Estimates, from a fitted model

For each compound: ML-estimated linear expansion coefficient [10⁻⁶/K]; ML-estimated atomic volume [Å³]; ML-estimated Young's modulus [GPa]; ML-estimated melting temperature [K]
InTa2C, 7.9, 15.4, 252, 2302
AlSi4, 6.6, 18.9, 124, 1069
BaZn0.3Cd0.7GaF7, 16.7, 13.5, 70, 1104
VB1.9O0.1, 7.1, 8.0, 519, 2866
Ni0.57Co0.43Al2O4, 8.3, 9.4, 268, 2089
Sr2LaTaO6 (Fm-3m), 8.1, 15.0, 154, 2589
O12Si3Tm4 (I-43d), 5.6, 12.3, 187, 2200
KTa0.8Nb0.2O3, 7.4, 13.0, 246, 1888